Surrogate-model predictions

| formula | system | method | Eb for O_N′ + Zr_Si× → (O_N–Zr_Si)′ (positive if bound) [eV] |
|---|---|---|---|
| beta-silicon nitride | N-site O adjacent to Si-site Zr | ML-hybrid DFT (HSE06) | 1.16 |